{"compound": "LiCN7", "space_group": "P2_12_12_1, no. 19", "method": "ML-HSE06 hybrid DFT", "electronic permittivity": 2.61}
{"compound": "amorphous Hf0.62La0.16Ba0.16B0.06O1.3N0.29", "method": "ML-r²SCAN+rVV10", "remark": "a learned potential made the glass", "density [g/cm³]": 7.79}